Predictions of a model fitted to DFT for known or invented materials:

We ran ML-DFT-r2SCAN on carrollite (copper cobalt sulfide) and found that its resistivity at 300 K is 91 μΩ cm.
When Zn3In2Si6Sn18C2 (C2/m) is calculated with ML-DFT-r2SCAN, the resistivity at 300 K is 84 μΩ cm.
We ran ML-PBEsol + SOC on Ru3W (P63/mmc) and found that its resistivity at 300 K is 27.2 μΩ cm.
We ran ML-DFT-PBEsol on Mg2Sr3O7 (I4/mmm) and found that its resistivity at 300 K is 54 μΩ cm.
When Zr4O3 (R-3m) is calculated with ML-DFT-r2SCAN, the resistivity at 300 K is 62 μΩ cm.
We ran ML-DFT-r2SCAN on InLaGe2 (Cmcm) and found that its resistivity at 300 K is 43.6 μΩ cm.
We ran ML-DFT-r2SCAN on Zr2GeC (P63/mmc) and found that its resistivity at 300 K is 23.0 μΩ cm.
When Bi2AgSm (P4/nmm) is calculated with ML-DFT-r2SCAN, the resistivity at 300 K is 25.1 μΩ cm.